Formula, Space group, Case, Functional, Remark, Result
monoclinic BaCaAs4Se2S5, P21/c, -, ML-HSE06 with spin-orbit coupling, -, estimated band gap Eg 2.15 eV
Fr9Cs4In8As13, Iba2, temperature: 300, ML-DFT-r2SCAN, -, mean κ_lat at room temperature with no phonon–isotope scattering (r2SCAN phonon BTE) 0.280 W/(m K)
tetragonal Li2CuScN2, P-4m2, Fe_Li center, "an ML model of the study of a defect (r²SCAN, against HSE06's band edges)", further charges may be stable, defect formation energy at mid-gap under the most favorable growth conditions 2.01 eV
tetragonal ScPtCu4, I4/mcm, -, ML-DFT-r2SCAN, -, estimated band gap Eg 0.00 eV
orthorhombic Er2HfP3 (102), Fmmm, -, ML-r²SCAN+rVV10, -, work function Φ 3.54 eV
monoclinic K3BiO3 (11-1), P21/c, -, ML-DFT-r2SCAN, -, surface energy σ 0.29 J m⁻²
amorphous Ge0.35As0.06Sb0.09Te0.5, -, -, ML-r²SCAN+rVV10, a learned potential made the glass, formation energy 0.07 eV per atom
hexagonal LaTa7O19, P-6c2, -, ML-r²SCANh, -, static dielectric constant 38.3
rhombohedral KNO3 (10-17), R-3c, -, ML-r²SCAN+rVV10, -, surface energy σ 0.24 J m⁻²
orthorhombic MnGaCuNi5Pt12, Cmmm, -, ML-DFT-r2SCAN, -, formation energy -0.28 eV per atom
ZrS4, C2/c, at 300 K, ML-r²SCAN+rVV10, -, isotopically pure lattice thermal conductivity 7.6 W/(m K)
Sr4Nb2O9, P63/m, Fe on Nb's site, ML-DFT-HSE06, further charges may be stable, donor level (+1/0) above Ev 0.70 eV
monolayer GaTe contacted by RhTe2, -, -, ML-r²SCAN+rVV10 with HSE06 band edges, this method failed a lab check, n-type Schottky barrier height 1.07 eV
AlP(001)/TiIr interface, -, -, ML-DFT-r2SCAN, -, interfacial energy γ 0.76 J m⁻²
amorphous Ga0.35Ge0.31Se0.34, -, -, ML-r²SCAN with HSE06's shift, a learned potential made the glass; this method failed a lab check, estimated Tauc optical gap 0.91 eV
amorphous Zn0.67Ga0.28Ge0.05O1.19, -, -, ML-DFT-r2SCAN, a learned potential made the glass, total dielectric constant (electronic + ionic) 12.0